Estimated by a model fitted to DFT

Task: estimate the ML-r2SCAN+rVV10 result for Re(0001) on TiO2-ended BaTiO3(001) (cubic perovskite structure) (remark: this method failed a lab check: a work of adhesion's change between two substrates).
Answer: ideal work of separation (W_sep) 2.1 J/m²

Q: What does ML-r2SCAN+rVV10 give for a Ti₂AlN(0001)/tantalum(111) junction?
A: The separation work is 4.2 J/m².

Task: estimate the ML-r2SCAN+rVV10 result for calcium(001) on top of titanium monosilicide (001) (remark: this method has passed no lab check, and failed one on pairs that react).
Answer: ideal work of separation (W_sep) 1.8 J/m²

Q: What does ML-r2SCAN+rVV10 give for a Ni₃Sn₄(100)/tantalum disulfide (0001) junction?
A: The separation work is 1.6 J/m².

Task: estimate the ML-r2SCAN+rVV10 result for a niobium(111)/aluminum arsenide (111)A junction (remark: this method failed a lab check: work of separation).
Answer: separation work 3.2 J/m²

Task: estimate the ML-r2SCAN+rVV10 result for Fd-3m YNi2(100) on Fd-3m LuRh2(110).
Answer: separation work 3.6 J/m²

Q: What does ML-r2SCAN+rVV10 give for a niobium digermanide (0001)/ScPd₃(111) junction?
A: The separation work is 3.4 J/m².

Task: estimate the ML-r2SCAN+rVV10 result for P-3m1 PtSe2(0001) on Cmcm ZrSi(010).
Answer: separation work 0.7 J/m²

Task: estimate the ML-r2SCAN+rVV10 result for Pnma Cr3C2(001) on Pmmn Cu3Al(021).
Answer: separation work 3.7 J/m²

Q: What does ML-r2SCAN+rVV10 give for a 1T'-MoTe₂(001)/ThIr₅(101̄0) junction?
A: The separation work is 1.8 J/m².

Task: estimate the ML-r2SCAN+rVV10 result for an iron(110)/hexagonal molybdenum ditelluride (0001) junction (remark: this method failed a lab check: work of separation).
Answer: separation work 1.5 J/m²

Q: What does ML-r2SCAN+rVV10 give for a diiridium phosphide (100)/silicon(111) junction (remark: this method failed a lab check: work of separation)?
A: The separation work is 4.6 J/m².